ML estimates for possibly hypothetical materials (not simulated directly).

ML-r2SCAN meta-GGA gives CoPt5Mg4 [No. 123] a plasma frequency of 5.8 eV. ML-r2SCAN meta-GGA gives Zn8AlGe2 [No. 71] a plasma frequency of 6.8 eV. ML-r2SCAN meta-GGA predicts that ZnVW14 [Cmmm] has a plasma frequency of 4.9 eV. ML-r2SCAN meta-GGA gives Ca2Ir4AlSi3 [No. 115] a plasma frequency of 4.0 eV. ML-r2SCAN meta-GGA gives Y2TaCu12Ru3Au2 [No. 64] a plasma frequency of 3.0 eV. ML-r2SCAN meta-GGA predicts that Ca2Zn6Ga6Ir [P4/mmm] has a plasma frequency of 5.2 eV. ML-r2SCAN meta-GGA gives NbPd12Sn3 [No. 41] a plasma frequency of 2.6 eV. ML-r2SCAN meta-GGA predicts that CaCd2 [P63/mmc] has a plasma frequency of 4.2 eV.